Neural-network predictions (not first-principles results).

- Rb2AgAs in Cmcm, (100) surface, from the bulk band edges: ML-HSE06 VBM depth below vacuum 2.06 eV
- MnFe3O5 in Cmcm, (021) surface, from the bulk band edges: ML-r2SCAN+U VBM depth below vacuum 4.82 eV
- Cu2TiO4 (copper titanium oxide) in No. 70, (110) face, from the bulk band edges: ML-HSE06 VBM depth below vacuum 7.77 eV
- YAsS3 in Pnma, (101) surface, from the bulk band edges: ML-HSE06 VBM depth below vacuum 5.72 eV
- P8H10K2N2Zn (11-1) in No. 15, from the bulk band edges: ML-HSE06 VBM depth below vacuum 4.99 eV
- Ca2CdAs2 (calcium cadmium arsenide) in No. 36, (130) face, from the bulk band edges: ML-HSE06 VBM depth below vacuum 3.66 eV
- AgMg2InTe4 (silver magnesium indium telluride) in No. 121, (001) face, from the bulk band edges: ML-HSE06 VBM depth below vacuum 6.70 eV
- GaCr5Se8 (gallium chromium selenide) in No. 12, (201) face, from the bulk band edges: ML-HSE06 VBM depth below vacuum 5.40 eV
- Li2HgI4 (lithium mercury iodide) in No. 65, (110) face, from the bulk band edges: ML-r2SCAN+U VBM depth below vacuum 6.23 eV
- Mg2BeZn4CdSe8 in Pnma, (101) surface, from the bulk band edges: ML-r2SCAN+rVV10 VBM depth below vacuum 6.16 eV
- double perovskite Mn2CrSbO6 (102), from the bulk band edges: ML-HSE06 VBM depth below vacuum 6.53 eV
- Sr7Zn7GeAs14O50 (10-1) in No. 14, from the bulk band edges: ML-r2SCAN VBM depth below vacuum 7.41 eV
- Cs2RbCa2F7 (cesium rubidium calcium fluoride) in No. 139, (001) face, from the bulk band edges: ML-HSE06 VBM depth below vacuum 7.47 eV
- ScAlGeO5 in Pbam, (100) surface, from the bulk band edges: ML-HSE06 VBM depth below vacuum 7.97 eV
- Li4CoMoO7 (lithium cobalt molybdenum oxide) in No. 9, (010) face, from the bulk band edges: ML-HSE06 VBM depth below vacuum 7.05 eV
- CdTiN2 (cadmium titanium nitride) in No. 122, (102) face, from the bulk band edges: ML-HSE06 VBM depth below vacuum 5.18 eV
- BaCr2(As2O7)2 (01-1) in No. 2, from the bulk band edges: ML-r2SCAN+U VBM depth below vacuum 7.16 eV
- germanium arsenide (20-1) in No. 12, from the bulk band edges: ML-HSE06 VBM depth below vacuum 4.91 eV
- Li5Fe3(PO4)4 in P21/c, (010) surface, from the bulk band edges: ML-HSE06 VBM depth below vacuum 5.05 eV
- MgMo2O7 in P21/c, (100) surface, from the bulk band edges: ML-r2SCAN VBM depth below vacuum 9.00 eV
- Ba2AlAsSe5 in Cmc21, (100) surface, from the bulk band edges: ML-r2SCAN+rVV10 VBM depth below vacuum 4.69 eV
- C11H8O3 (110) in No. 15, from the bulk band edges: ML-HSE06 VBM depth below vacuum 6.07 eV
- barium platinate (0001) in No. 148, from the bulk band edges: ML-HSE06 VBM depth below vacuum 3.39 eV
- aluminum selenide (10-10) in No. 169, from the bulk band edges: ML-HSE06 VBM depth below vacuum 6.44 eV